Surrogate-model predictions

## P4/mmm Ba2Nb5O9(001) on Fd-3m C(110)
ML-estimated r2SCAN+rVV10 results
remark: this method failed a lab check: work of separation
interface separation energy: 2.75 J/m2

## monoclinic ZnAs2(100) covered by cubic ScPt3(100)
ML-estimated r2SCAN+rVV10 results
remark: this method failed a lab check: work of separation
interface separation energy: 2.47 J/m2

## trigonal Sm2O2S(0001) covered by monoclinic TaAs2(20-1)
ML-estimated r2SCAN+rVV10 results
remark: this method failed a lab check: work of separation
interface separation energy: 0.97 J/m2

## RuAl(110) on LaGaO3(010) (orthorhombic perovskite structure)
ML-estimated r2SCAN+rVV10 results
remark: this method failed a lab check: a work of adhesion's change between two substrates
work of interfacial separation per unit area: 2.39 J/m2

## hexagonal ZnO(11-20) covered by β-Co(100)
ML-estimated r2SCAN+rVV10 results
remark: this method failed a lab check: work of separation
interface separation energy: 1.6 J/m2

## tetragonal Ni2B(110) covered by cubic Sr3SnO(100)
ML-estimated r2SCAN+rVV10 results
interface separation energy: 2.52 J/m2

## trigonal SrZn2P2(0001) covered by monoclinic TaSe3(10-1)
ML-estimated r2SCAN+rVV10 results
remark: this method failed a lab check: work of separation
interface separation energy: 0.37 J/m2

## Pnma PtSi(011) on P42/mnm CrO2(101)
ML-estimated r2SCAN+rVV10 results
interface separation energy: 2.55 J/m2

## I41/a BaWO4(101) on P63/mmc Li3P(0001)
ML-estimated r2SCAN+rVV10 results
interface separation energy: 0.69 J/m2

## Pm-3m HfIr3(110) on Fm-3m Li3Sb(110)
ML-estimated r2SCAN+rVV10 results
remark: this method failed a lab check: work of separation
interface separation energy: 2.66 J/m2

## cubic Na2S(111) covered by hexagonal BN(0001)
ML-estimated r2SCAN+rVV10 results
interface separation energy: 0.26 J/m2

## cubic Y2O3(110) covered by monoclinic LaTaO4(100)
ML-estimated r2SCAN+rVV10 results
interface separation energy: 2.43 J/m2

## cubic GaAs(110) covered by cubic TaIr3(111)
ML-estimated r2SCAN+rVV10 results
remark: this method failed a lab check: work of separation
interface separation energy: 2.61 J/m2

## cubic Ir(110) covered by tetragonal TiGa3(112)
ML-estimated r2SCAN+rVV10 results
interface separation energy: 4.65 J/m2

## rhombohedral PdCoO2(01-12) covered by CuAu-type NbIr(100)
ML-estimated r2SCAN+rVV10 results
interface separation energy: 3.99 J/m2

## rhombohedral Sb2Te2Se(0001) covered by rhombohedral BaSiF6(11-20)
ML-estimated r2SCAN+rVV10 results
interface separation energy: 0.19 J/m2

## anti-Ruddlesden-Popper Na4OI2(001) covered by pyrochlore Bi2Ir2O7(100)
ML-estimated r2SCAN+rVV10 results
remark: this method failed a lab check: work of separation
interface separation energy: 0.29 J/m2

## triclinic CaGe2O5(010) covered by cubic LaRh2(111)
ML-estimated r2SCAN+rVV10 results
remark: this method failed a lab check: work of separation
interface separation energy: 1.4 J/m2

## cubic CoSi(100) covered by hexagonal AuSn(0001)
ML-estimated r2SCAN+rVV10 results
interface separation energy: 2.35 J/m2

## I4/mmm Na2HgO2(001) on P43212 Y2Ge2O7(001)
ML-estimated r2SCAN+rVV10 results
interface separation energy: 0.88 J/m2

## Ni(001)/W2C(101) stack
ML-estimated r2SCAN+rVV10 results
remark: this method has passed no lab check, and failed one on pairs that react
work of interfacial separation per unit area: 4.52 J/m2

## orthorhombic Cu2SnTe3(010) covered by orthorhombic Zr2Se(010)
ML-estimated r2SCAN+rVV10 results
interface separation energy: 2.06 J/m2

## hexagonal WC(10-10) covered by hexagonal NbB2(10-11)
ML-estimated r2SCAN+rVV10 results
interface separation energy: 3.63 J/m2

## cubic Ba3SnO(110) covered by face-centered cubic Pd(110)
ML-estimated r2SCAN+rVV10 results
interface separation energy: 2.62 J/m2